Estimates, from a fitted model

Columns: ML-estimated band gap [eV]; ML-estimated highest phonon frequency [cm⁻¹]
cubic Sr0.8TiPb0.2O3 [Pm-3m] 3.2 683
Tb4Cu4Se3O7 1.6 546
CuIn0.49Al0.51Se2 1.7 361
SrNiSeS 0.51 323
Pb0.9Ba0.1S 0.9 158
RbZn2Cd4Bi3Se11 1.4 222
Al2Se2O7 5.4 935
Na2La2Se7 1.8 235
Cr0.95Cu0.05O3 1.2 1047
Rb3V0.5Cr0.5Se3 1.4 308
BaErAg0.5Cu0.5S3 2.3 295
AlHg0.58Cu1.42SbCl4 2.3 441
La2Cs2K2TeSe4 2.7 193
bismuth selenochloride (BiSeCl) 1.5 227
Li0.95Cs0.05SmBr4 4.7 232
CoSn2Br2O2 2.2 589
Cs3Bi0.5La1.5Br9 3.6 183
NaH5CTeNO4 3.8 3364
HoAlV2O8 3.3 961
tetragonal Lu0.6Dy0.4VO4 [I4_1/amd] 3.6 910
O4AlTe4Se4 1.7 636
C0.26P0.74 1.3 1061
Hg0.03Be0.97Te 2.6 509
DyHSe 2.1 842
PGe3Cu3O 1.1 498
MgAs2 1.6 313
cubic RuS1.4775O0.4925 [Pa-3] 1.4 538
Cd3.25Hg0.75Sb3 0.37 158
Ta2Zn3Se8 1.4 281
ZnS0.53Se0.47 3.0 307
Cr2O2(SeN2) 1.3 1101
Lu(GaSe2)3 2.2 287